A fitted model's guesses for real and hypothetical materials:

With ML-r2SCAN+rVV10, we obtain for TaCo2Te6 (tantalum cobalt telluride) (C2/m, #12) an ε2^inter(3 eV) of 11.5.